Machine-learning estimates, not calculations

With ML-estimated HSE06, we obtain for the +1 state of vacancy-mediated Mo_Si (V_Si partner) in SiC (P63mc) (4H) a migration barrier of 5.89 eV.